Q: What does ML-r²SCAN with HSE06 band edges give for a substitutional P impurity at the O site in B₂O₃ (space group Cmc2₁) (under the most favorable growth conditions for the defect) (remark: further charges may be stable)?
A: The formation energy with Fermi level in mid gap is 4.0 eV.

Q: What does ML-r²SCAN+rVV10 with HSE06 band edges give for a substitutional F impurity at the Se site in Sr₂BiAlSe₅ (space group Cmc2₁) (under the most favorable growth conditions for the defect) (remark: further charges may be stable)?
A: The formation energy with Fermi level in mid gap is 1.1 eV.

Task: estimate the ML-r²SCAN+rVV10 with HSE06 band edges result for a Se interstitial defect in Ga₂SbAs (space group P4̄m2) (under the most favorable growth conditions for the defect) (remark: further charges may be stable).
Answer: formation energy with Fermi level in mid gap 2.5 eV

Task: estimate the ML-r²SCAN+rVV10 with HSE06 band edges result for Se on the Sn site in SrSn₂GeSe₄ (space group P1̄) (under the most favorable growth conditions for the defect) (remark: further charges may be stable).
Answer: formation energy with Fermi level in mid gap 1.3 eV

Q: What does ML-r²SCAN with HSE06 band edges give for N on As's site in ScAs (space group F-43m) (in the growth that favours it most) (remark: further charges may be stable)?
A: The formation energy with Fermi level in mid gap is 1.5 eV.

Q: What does ML-r²SCAN with HSE06 band edges give for a substitutional Cl impurity at the O site in Hf₂ON₂ (space group I4/mmm) (under the most favorable growth conditions for the defect) (remark: further charges may be stable)?
A: The formation energy with Fermi level in mid gap is 1.1 eV.

Q: What does ML-r²SCAN with HSE06 band edges give for the Bi vacancy in K₉Cu₆SnBi₁₅S₃₁ (space group C2/c) (under the most favorable growth conditions for the defect) (remark: further charges may be stable)?
A: The formation energy with Fermi level in mid gap is 0.6 eV.

Task: estimate the ML-r²SCAN+rVV10 with HSE06 band edges result for Be on Al's site in AlSb (space group P63mc) (in the growth that favours it most) (remark: further charges may be stable).
Answer: formation energy with Fermi level in mid gap -0.1 eV

Task: estimate the ML-r²SCAN+rVV10 with HSE06 band edges result for Ni on Hg's site in CaHgSn2As4 (space group I-4) (in the growth that favours it most) (remark: further charges may be stable).
Answer: formation energy with Fermi level in mid gap 1.3 eV

Task: estimate the ML-r²SCAN with HSE06 band edges result for Cu on Mg's site in Mg3P2 (space group Ia-3) (in the growth that favours it most) (remark: further charges may be stable).
Answer: formation energy with Fermi level in mid gap 1.3 eV

Q: What does ML-r²SCAN+rVV10 with HSE06 band edges give for P on As's site in InAlAs2 (space group P-4m2) (in the growth that favours it most) (remark: further charges may be stable)?
A: The formation energy with Fermi level in mid gap is 0.1 eV.

Task: estimate the ML-r²SCAN+rVV10 with HSE06 band edges result for Hg on the Be site in Hg₃BeTe₄ (space group P4̄3m) (under the most favorable growth conditions for the defect) (remark: further charges may be stable).
Answer: formation energy with Fermi level in mid gap 0.0 eV

Task: estimate the ML-r²SCAN with HSE06 band edges result for a substitutional Al impurity at the Rb site in RbErO₂ (space group C2/c) (under the most favorable growth conditions for the defect) (remark: further charges may be stable).
Answer: formation energy with Fermi level in mid gap 2.0 eV

Q: What does an ML model of the study of a defect (r²SCAN, against HSE06's band edges, with one trapped carrier's self-interaction removed) give for a substitutional C impurity at the Ge site in alpha-Ge₃N₄ (remark: further charges may be stable)?
A: The defect's formation energy in mid-gap, under the growth that favours it is 2.3 eV.

Task: estimate the ML-r²SCAN with HSE06 band edges result for a Li interstitial defect in La₂O₂(UO₄) (space group C222) (under the most favorable growth conditions for the defect) (remark: further charges may be stable).
Answer: formation energy with Fermi level in mid gap -0.3 eV

Task: estimate the ML model of the study of a defect (r²SCAN, against HSE06's band edges) result for a Zn interstitial defect in Ag₂HgS₂ (space group P2₁/c) (remark: further charges may be stable).
Answer: defect's formation energy in mid-gap, under the growth that favours it 1.5 eV

Task: estimate the ML model of the study of a defect (r²SCAN+rVV10, against HSE06's band edges) result for a He interstitial defect in BS (space group R3̄m) (remark: further charges may be stable).
Answer: defect's formation energy in mid-gap, under the growth that favours it 2.8 eV

Q: What does ML-r²SCAN with HSE06 band edges give for Be on the Zn site in BeZnSnGeP₄ (space group C2) (under the most favorable growth conditions for the defect) (remark: further charges may be stable)?
A: The formation energy with Fermi level in mid gap is 0.0 eV.

Q: What does ML-r²SCAN with HSE06 band edges give for a substitutional Dy impurity at the Cu site in CuGaS₂ (space group I4̄2d) (under the most favorable growth conditions for the defect) (remark: further charges may be stable)?
A: The formation energy with Fermi level in mid gap is 2.9 eV.

Q: What does ML-r²SCAN+rVV10 with HSE06 band edges give for a substitutional Sn impurity at the Te site in GeTe (space group R3m) (under the most favorable growth conditions for the defect) (remark: further charges may be stable)?
A: The formation energy with Fermi level in mid gap is 1.1 eV.

Q: What does an ML model of the study of a defect (r²SCAN, against HSE06's band edges) give for a P interstitial defect in Zn₃Mo₂O₉ (space group P2₁/m) (remark: further charges may be stable)?
A: The defect's formation energy in mid-gap, under the growth that favours it is 3.6 eV.

Task: estimate the ML-r²SCAN with HSE06 band edges result for Zn vacancy in Cu2ZnSiS4 (space group Pc) (in the growth that favours it most) (remark: further charges may be stable).
Answer: formation energy with Fermi level in mid gap -0.1 eV

Q: What does ML-r²SCAN with HSE06 band edges give for a substitutional S impurity at the N site in Mg₂VN₃ (space group Cmc2₁) (under the most favorable growth conditions for the defect) (remark: further charges may be stable)?
A: The formation energy with Fermi level in mid gap is 1.2 eV.

Task: estimate the ML-r²SCAN with HSE06 band edges result for W on the Pb site in Pb₃WO₆ (space group R3̄) (under the most favorable growth conditions for the defect) (remark: further charges may be stable).
Answer: formation energy with Fermi level in mid gap 1.3 eV